Task: estimate the ML-r²SCAN result for As₄Bi₂HfLu₂Mg₅ in I4mm, tetragonal.
Answer: mean linear CTE at 300 K 13.5 ppm/K

Q: What does ML-r²SCAN give for the (100) surface of magnesium zirconium phosphide (MgZr₃P₄) in Pm3̄m, cubic?
A: The surface energy γ is 0.77 J/m^2.